Machine-learning estimates, not calculations

The Na-O pair (Naᵢ–O_Hf) in monoclinic HfO₂ was studied in estimated DFT-HSE06, where its binding energy (O_Hf⁺² + Naᵢ⁺¹ → (O_Hf-Naᵢ)⁺³, positive means attraction) equals 0.6 eV. The F-Ga pair (Fᵢ–Ga_C) in cubic diamond (C) was studied in ML-DFT-HSE06, where its binding energy (Ga_C⁺¹ + Fᵢ⁻¹ → (Ga_C-Fᵢ)⁰, positive means attraction) equals 2.59 eV. The Ti-Mg pair (Ti_Zn–Mg_Zn) in GaInO₄Zn in P2/m, no. 10 (ordered alloy) was studied in ML-DFT-HSE06, where its binding energy (Mg_Zn⁰ + Ti_Zn⁺² → (Mg_Zn-Ti_Zn)⁺², positive means attraction) equals 0.05 eV. Within estimated DFT-HSE06, the O-Na pair (Oᵢ–Naᵢ) in diamond cubic Si is found to have a binding energy (Naᵢ⁺¹ + Oᵢ⁰ → (Naᵢ-Oᵢ)⁺¹, positive means attraction) of 0.35 eV. The F-Ba pair (Fᵢ–Ba_Ga) in β-Ga₂O₃ in C2/m, no. 12 was studied in ML-DFT-HSE06, where its binding energy (Fermi energy at mid-gap, positive means attraction) equals 0.48 eV. The vacancy-In pair (V_C–In_C) in 4H-CSi was studied in ML-DFT-HSE06, where its binding energy (In_C⁻¹ + V_C⁰ → (In_C-V_C)⁻¹, positive means attraction) equals 2.29 eV. Within ML-DFT-HSE06, the W-Nb pair (W_In–Nb_In) in bixbyite In₂O₃ is found to have a binding energy (Fermi level at the host's own trapped hole's level, positive means attraction) of -1.68 eV. Mg on Ga's site next to interstitial Li in CuAu-I ordered InGaAs2 in P-4m2 (an ordered alloy) was studied in ML-predicted DFT-HSE06, where its binding energy (neutral defects, positive means attraction) equals 0.98 eV. Within ML-DFT-HSE06, a vacancy of P next to interstitial Cr in zinc-blende GaP in F-43m is found to have a binding energy (V_P⁺¹ + Crᵢ⁺¹ → (V_P-Crᵢ)⁺², positive means attraction) of 0.85 eV. Within estimated DFT-HSE06, the vacancy-Ag pair (V_N–Ag_Ga) in alpha-GaN is found to have a binding energy (Ag_Ga⁰ + V_N⁺² → (Ag_Ga-V_N)⁺², positive means attraction) of 2.28 eV. The Cu-C pair (Cuᵢ–Cᵢ) in alpha-quartz O₂Si in P3₂21, no. 154 was studied in surrogate DFT-HSE06, where its binding energy (Cᵢ⁻² + Cuᵢ⁻¹ → (Cᵢ-Cuᵢ)⁻³, positive means attraction) equals 0.23 eV. Within estimated DFT-HSE06, the Na-F pair (Naᵢ–Fᵢ) in wurtzite OZn is found to have a binding energy (neutral defects, positive means attraction) of 2.72 eV. The Si-B pair (Si_Mo–B_Mo) in 2H-MoS₂ in P6₃/mmc, no. 194 was studied in ML-predicted DFT-HSE06, where its binding energy (B_Mo⁻² + Si_Mo⁻¹ → (B_Mo-Si_Mo)⁻³, positive means attraction) equals 0.01 eV. The Hf-Cl pair (Hf_Be–Cl_O) in α-BeO was studied in estimated DFT-HSE06, where its binding energy (Cl_O⁺¹ + Hf_Be⁺² → (Cl_O-Hf_Be)⁺³, positive means attraction) equals -1.25 eV. The La-Fe pair (La_Zr–Fe_Zr) in ordered Hf₀.₅Zr₀.₅O₂ in Pc, no. 7 (ordered alloy) was studied in ML-predicted DFT-HSE06, where its binding energy (Fe_Zr⁺¹ + La_Zr⁰ → (Fe_Zr-La_Zr)⁺¹, positive means attraction) equals 0.51 eV. Ba on Ge's site next to a vacancy of O in rutile GeO2 in P42/mnm was studied in ML-DFT-HSE06, where its binding energy (Ba_Ge⁰ + V_O⁺² → (Ba_Ge-V_O)⁺², positive means attraction) equals 2.2 eV.